Surrogate-model predictions

Task: estimate the ML-r2SCAN+rVV10 result for cubic ZrO₂(110) deposited on B(11-20).
Answer: work per unit area to separate the interface into two free surfaces 2.66 J m-2

Q: What does ML-r2SCAN+rVV10 give for Au(110) deposited on LaPd₃(100)?
A: The work per unit area to separate the interface into two free surfaces is 2.99 J m-2.

Task: estimate the ML-r2SCAN+rVV10 result for TiAl(101) deposited on ThRh₃(111).
Answer: work per unit area to separate the interface into two free surfaces 4.46 J m-2

Q: What does ML-r2SCAN+rVV10 give for SnO(001) deposited on NaTmS₂(10-14)?
A: The work per unit area to separate the interface into two free surfaces is 0.47 J m-2.

Q: What does ML-r2SCAN+rVV10 give for Y₂Si₂O₇(110) deposited on KYS₂(0001)?
A: The work per unit area to separate the interface into two free surfaces is 0.3 J m-2.

Task: estimate the ML-r2SCAN+rVV10 result for Al(111) deposited on Cs₂Se₃(110) (remark: this method failed a lab check: work of separation).
Answer: work per unit area to separate the interface into two free surfaces 0.69 J m-2

Task: estimate the ML-r2SCAN+rVV10 result for Cs(100) deposited on TiB₂(10-11).
Answer: work per unit area to separate the interface into two free surfaces 0.78 J m-2

Q: What does ML-r2SCAN+rVV10 give for P63/mmc Ta2GaC(0001) on P-6m2 NbN(10-10)?
A: The work per unit area to separate the interface into two free surfaces is 4.29 J m-2.

Task: estimate the ML-r2SCAN+rVV10 result for fcc Co(110) deposited on Sr₂Sn(100) (remark: this method failed a lab check: work of separation).
Answer: work per unit area to separate the interface into two free surfaces 1.79 J m-2

Task: estimate the ML-r2SCAN+rVV10 result for rhombohedral CuAlO₂(01-12) deposited on rhombohedral MoS₂(0001).
Answer: work per unit area to separate the interface into two free surfaces 0.48 J m-2

Q: What does ML-r2SCAN+rVV10 give for PdCu₃(100) deposited on Ta₆S(10-1)?
A: The work per unit area to separate the interface into two free surfaces is 3.67 J m-2.

Task: estimate the ML-r2SCAN+rVV10 result for Be(0001) deposited on RbLuSe₂(0001) (remark: this method failed a lab check: work of separation).
Answer: work per unit area to separate the interface into two free surfaces 0.48 J m-2

Q: What does ML-r2SCAN+rVV10 give for NbB₂(0001) deposited on Zr₂Ni(110)?
A: The work per unit area to separate the interface into two free surfaces is 6.28 J m-2.

Task: estimate the ML-r2SCAN+rVV10 result for Fe(110) deposited on TaSi₂(10-11).
Answer: work per unit area to separate the interface into two free surfaces 4.19 J m-2

Task: estimate the ML-r2SCAN+rVV10 result for Pd₂B(101) deposited on Ti₃Al(0001).
Answer: work per unit area to separate the interface into two free surfaces 4.39 J m-2

Task: estimate the ML-r2SCAN+rVV10 result for ScPt(110) deposited on Pb₂ZrTiO₆(100) [perovskite (110)] (remark: this method failed a lab check: work of separation).
Answer: work per unit area to separate the interface into two free surfaces 2.52 J m-2

Task: estimate the ML-r2SCAN+rVV10 result for Hf₅Ge₃(10-10) deposited on AuZn(110).
Answer: work per unit area to separate the interface into two free surfaces 3.63 J m-2

Task: estimate the ML-r2SCAN+rVV10 result for W₂B(101) deposited on BeO(11-20) (remark: this method failed a lab check: work of separation).
Answer: work per unit area to separate the interface into two free surfaces 1.14 J m-2

Task: estimate the ML-r2SCAN+rVV10 result for Ir(111) deposited on KMgH₃(110) (remark: this method failed a lab check: work of separation).
Answer: work per unit area to separate the interface into two free surfaces 2.09 J m-2

Task: estimate the ML-r2SCAN+rVV10 result for Mo₃Ga(111) deposited on hexagonal CdS(10-10) (remark: this method failed a lab check: work of separation).
Answer: work per unit area to separate the interface into two free surfaces 2.06 J m-2

Task: estimate the ML-r2SCAN+rVV10 result for Ti₂AlC(0001) deposited on Lu(0001).
Answer: work per unit area to separate the interface into two free surfaces 3.32 J m-2

Q: What does ML-r2SCAN+rVV10 give for Pt(100) deposited on MgB₉N(10-11) (remark: this method failed a lab check: work of separation)?
A: The work per unit area to separate the interface into two free surfaces is 4.56 J m-2.

Task: estimate the ML-r2SCAN+rVV10 result for Fm-3m Cs2ZrCl6(100) on R-3c Ga2O3(01-12).
Answer: work per unit area to separate the interface into two free surfaces 0.31 J m-2

Task: estimate the ML-r2SCAN+rVV10 result for Na(110) on ε-TaN-structured TaN(11−20) (remark: this method has passed no lab check, and failed one on pairs that react).
Answer: reversible work per unit area to separate the interface into two free surfaces 1.3 J m-2